Estimates for ideal, clean interfaces

Within ML-r2SCAN+rVV10, tetragonal BaTiO3 (210) on an orthorhombic BaZnF4 (010) substrate is found to have an interface separation energy of 0.8 J/m^2. cubic Au (110) on a hexagonal Sr (10-11) substrate was studied in ML-r2SCAN+rVV10, where its interface separation energy equals 2.82 J/m^2. hexagonal WC (11-20) on a hexagonal Zr3Al3C5 (0001) substrate was studied in ML-r2SCAN+rVV10, where its interface separation energy equals 3.56 J/m^2. Within ML-r2SCAN+rVV10, cubic Cu (111) on a cubic CaS (100) substrate (remark: this method failed a lab check: work of separation) is found to have an interface separation energy of 0.89 J/m^2. Within ML-r2SCAN+rVV10, cubic RbCaF3 (100) on an orthorhombic P (010) substrate is found to have an interface separation energy of 0.36 J/m^2. tetragonal TiAlN2 (110) [rock salt (100)] on a cubic Si (110) substrate was studied in ML-r2SCAN+rVV10 (remark: this method failed a lab check: work of separation), where its interface separation energy equals 1.46 J/m^2. Pm-3m RuAl(100) on Pnma YCuS2(100) was studied in ML-r2SCAN+rVV10 (remark: this method failed a lab check: work of separation), where its interface separation energy equals 2.59 J/m^2. cubic NbN (100) on a trigonal Ag2F (01-11) substrate was studied in ML-r2SCAN+rVV10, where its interface separation energy equals 2.16 J/m^2. tetragonal Ta2Ni (110) on an orthorhombic Ag5SbS4 (110) substrate was studied in ML-r2SCAN+rVV10 (remark: this method failed a lab check: work of separation), where its interface separation energy equals 3.18 J/m^2. orthorhombic SrRuO3 (010) on a monoclinic InGa3N4 (010) [wurtzite (11-20)] substrate was studied in ML-r2SCAN+rVV10 (remark: this method failed a lab check: work of separation), where its interface separation energy equals 2.78 J/m^2. Within ML-r2SCAN+rVV10, cubic Pd (111) on a SiO2 (001) (P4_12_12) substrate (remark: this method failed a lab check: work of separation) is found to have an interface separation energy of 1.62 J/m^2. Pm-3m SrTl(110) on Fm-3m Rh2P(110) was studied in ML-r2SCAN+rVV10, where its interface separation energy equals 2.57 J/m^2. I4/mmm TiAl3(112) on Pm-3m K3OI(110) was studied in ML-r2SCAN+rVV10 (remark: this method failed a lab check: work of separation), where its interface separation energy equals 0.34 J/m^2. Pnma Sb2Se3(101) on Cmc21 BaMgF4(010) was studied in ML-r2SCAN+rVV10, where its interface separation energy equals 0.2 J/m^2. Within ML-r2SCAN+rVV10, hexagonal Lu (0001) on a hexagonal Ti2InN (0001) substrate is found to have an interface separation energy of 3.3 J/m^2. Within ML-r2SCAN+rVV10, Cmcm Sr3Sn2O7(100) on I-42d AgGaS2(101) is found to have an interface separation energy of 0.86 J/m^2. tetragonal ZrAl3 (101) on a hexagonal RhTe (10-10) substrate was studied in ML-r2SCAN+rVV10, where its interface separation energy equals 2.25 J/m^2. cubic NbN (100) on a monoclinic Cu2GeSe3 (010) substrate was studied in ML-r2SCAN+rVV10 (remark: this method failed a lab check: work of separation), where its interface separation energy equals 1.38 J/m^2. orthorhombic V6Si5 (010) on a hexagonal AgCoO2 (0001) substrate was studied in ML-r2SCAN+rVV10 (remark: this method failed a lab check: work of separation), where its interface separation energy equals 2.52 J/m^2. orthorhombic Ni2Si (001) on a rhombohedral BaGeF6 (01-12) substrate was studied in ML-r2SCAN+rVV10 (remark: this method failed a lab check: work of separation), where its interface separation energy equals 0.79 J/m^2. TaN (11-20) (P-62m) on a tetragonal SrS2 (001) substrate was studied in ML-r2SCAN+rVV10 (remark: this method failed a lab check: work of separation), where its interface separation energy equals 0.51 J/m^2. cubic YbIn (111) on a tetragonal Sr2ZnN2 (001) substrate was studied in ML-r2SCAN+rVV10 (remark: this method failed a lab check: work of separation), where its interface separation energy equals 0.98 J/m^2. cubic Ir (100) on a tetragonal BaCu2O2 (100) substrate was studied in ML-r2SCAN+rVV10 (remark: this method failed a lab check: work of separation), where its interface separation energy equals 1.98 J/m^2. R-3c Al6Ge5(10-11) on R-3 CaPtF6(01-12) was studied in ML-r2SCAN+rVV10, where its interface separation energy equals 3.17 J/m^2. cubic PdSb2 (111) on a rhombohedral MgB9N (0001) substrate was studied in ML-r2SCAN+rVV10 (remark: this method failed a lab check: work of separation), where its interface separation energy equals 2.08 J/m^2. Within ML-r2SCAN+rVV10, cubic Co2MnSi (110) on a rhombohedral CdCN2 (01-12) substrate (remark: this method failed a lab check: work of separation) is found to have an interface separation energy of 0.95 J/m^2. Within ML-r2SCAN+rVV10, orthorhombic Ag3Sn (100) on a cubic TbHg (111) substrate is found to have an interface separation energy of 1.93 J/m^2. cubic CdTe (111)A on a tetragonal CsN3 (110) substrate was studied in ML-r2SCAN+rVV10, where its interface separation energy equals 0.1 J/m^2. cubic Na (110) on a cubic Sc3InN (110) substrate was studied in ML-r2SCAN+rVV10, where its interface separation energy equals 0.85 J/m^2. a TiN (001)/YF3 (111) stack was studied in ML-r2SCAN+rVV10 (remark: this method failed a lab check: a work of adhesion's change between two substrates), where its work of interfacial separation per unit area equals 0.77 J/m^2. Within ML-r2SCAN+rVV10, hexagonal Ru (10-11) on an orthorhombic Ni2Si (001) substrate is found to have an interface separation energy of 4.45 J/m^2. Within ML-r2SCAN+rVV10, Pb(111) on B-ended Ta2B(001) (CuAl2 structure) (remark: this method has passed no lab check, and failed one on pairs that react) is found to have a work of interfacial separation per unit area of 1.76 J/m^2.